These calculated values have been blurred a little, so none is exact

| Crystal | Symmetry | Case | Theory | Remark | Result |
|---|---|---|---|---|---|
| w-AlN | - | sulfur replacing nitrogen adjacent to titanium replacing aluminum (SN–TiAl) | approximate hybrid DFT (HSE06) | - | ε(+/0) − E_v 3.82 eV |
| HfO2 | Pca21 | F on O's site next to Zr on Hf's site | approximate hybrid DFT (HSE06) | some electrons of F_O–Zr_Hf(-3) may be the host's own | ε(0/3-) − E_v 5.63 eV |
| alpha-Al2O3 | R-3c, No. 167 | magnesium replacing aluminum adjacent to an aluminum vacancy defect (MgAl–VAl) | approximate hybrid DFT (HSE06) | Mg_Al–v_Al can rearrange into a lower defect | ε(-/2-) − E_v 1.97 eV |
| baddeleyite (ZrO2) | - | hafnium replacing zirconium adjacent to an oxygen vacancy defect (HfZr–VO) | approximate hybrid DFT (HSE06) | at or just beyond a band edge in HSE06 | ε(-/2-) − E_v 5.43 eV |
| monoclinic HfZrO4 | Pc, No. 7 | oxygen divacancy (VO–VO), ordered alloy | approximate hybrid DFT (HSE06) | - | ε(4+/2+) − E_v 2.87 eV |